ML-r2SCAN+rVV10 gives Tl(0001) on TeO2(101) (paratellurite structure) (remark: this method failed a lab check) a work of separation W<sub>sep</sub> of 0.44 J/m².
ML-r2SCAN+rVV10 gives the W-terminated CuAl2-structured ditungsten boride (001)–gold(111) interface (remark: this method failed a lab check) a work of separation W<sub>sep</sub> of 3.96 J/m².
ML-r2SCAN+rVV10 gives the Mg-terminated cubic perovskite-structured potassium magnesium fluoride (001)–silver(111) interface (remark: this method failed a lab check) a work of separation W<sub>sep</sub> of 0.46 J/m².
ML-r2SCAN+rVV10 predicts that In(101) on MoN(0001) (δ-MoN structure) (remark: this method failed a lab check) has a work of separation W<sub>sep</sub> of 1.78 J/m².
ML-r2SCAN+rVV10 gives the indium oxide (110) (bixbyite type)–zirconium(0001) interface (remark: this method failed a lab check) a work of separation W<sub>sep</sub> of 4.02 J/m².
ML-r2SCAN+rVV10 gives the monoclinic tungsten trioxide-structured tungsten trioxide (010)–tungsten(110) interface (remark: this method failed a lab check) a work of separation W<sub>sep</sub> of 1.76 J/m².
ML-r2SCAN+rVV10 predicts that the tugarinovite-structured molybdenum dioxide (100)–antimony(0001) interface (remark: this method failed a lab check) has a work of separation W<sub>sep</sub> of 0.50 J/m².
ML-r2SCAN+rVV10 gives CuAu(101) on ZrO2(210) (polar orthorhombic hafnia structure) (remark: this method failed a lab check) a work of separation W<sub>sep</sub> of 1.02 J/m².
ML-r2SCAN+rVV10 gives the scheelite-structured lead tungstate (101)–scandium(0001) interface (remark: this method failed a lab check) a work of separation W<sub>sep</sub> of 2.66 J/m².
ML-r2SCAN+rVV10 gives the orthorhombic perovskite-structured calcium titanate (100)–lead(111) interface (remark: this method failed a lab check) a work of separation W<sub>sep</sub> of 0.48 J/m².
ML-r2SCAN+rVV10 predicts that the rock salt-structured strontium oxide (001)–copper(001) interface (remark: this method failed a lab check) has a work of separation W<sub>sep</sub> of 0.91 J/m².
ML-r2SCAN+rVV10 predicts that the Sr-terminated orthorhombic perovskite-structured strontium zirconate (101)–bismuth(0001) interface (remark: this method failed a lab check) has a work of separation W<sub>sep</sub> of 0.37 J/m².
ML-r2SCAN+rVV10 gives CuAu(101) on CeO2(111) (fluorite structure) (remark: this method failed a lab check) a work of separation W<sub>sep</sub> of 1.03 J/m².
ML-r2SCAN+rVV10 gives the orthorhombic perovskite-structured calcium zirconate (001)–thallium(0001) interface (remark: this method failed a lab check) a work of separation W<sub>sep</sub> of 0.55 J/m².
ML-r2SCAN+rVV10 gives Ni(001) on SrO(110) (rock salt structure) (remark: this method failed a lab check) a work of separation W<sub>sep</sub> of 1.74 J/m².
ML-r2SCAN+rVV10 gives the fluorite-structured thorium dioxide (110)–copper(001) interface (remark: this method failed a lab check) a work of separation W<sub>sep</sub> of 1.06 J/m².
ML-r2SCAN+rVV10 predicts that the N-terminated ε-Fe2N-structured ditantalum nitride (−12−11)–nickel(001) interface (remark: this method failed a lab check) has a work of separation W<sub>sep</sub> of 4.02 J/m².
ML-r2SCAN+rVV10 gives the lithium niobate-structured lithium niobate (11−20)–potassium(110) interface (remark: this method failed a lab check) a work of separation W<sub>sep</sub> of 0.71 J/m².
ML-r2SCAN+rVV10 predicts that NiAl(110) on Pb-ended PbTiO3(100) (tetragonal perovskite structure) (remark: this method failed a lab check) has a work of separation W<sub>sep</sub> of 0.79 J/m².
ML-r2SCAN+rVV10 predicts that the scheelite-structured barium tungstate (001)–rhodium(111) interface (remark: this method failed a lab check) has a work of separation W<sub>sep</sub> of 0.82 J/m².
ML-r2SCAN+rVV10 predicts that the Ti-terminated 211 MAX-structured Ti<sub>2</sub>AlC(0001)–nickel(111) interface (remark: this method failed a lab check) has a work of separation W<sub>sep</sub> of 5.44 J/m².
ML-r2SCAN+rVV10 gives the N-terminated antiperovskite-structured Ti<sub>3</sub>AlN(111)–AgMg(110) interface (remark: this method failed a lab check) a work of separation W<sub>sep</sub> of 2.18 J/m².
ML-r2SCAN+rVV10 predicts that Ni(001) on ZrC(110) (rock salt structure) (remark: this method failed a lab check) has a work of separation W<sub>sep</sub> of 4.45 J/m².
ML-r2SCAN+rVV10 predicts that Pd(001) on PtCoO2(01−12) (delafossite structure) (remark: this method failed a lab check) has a work of separation W<sub>sep</sub> of 2.38 J/m².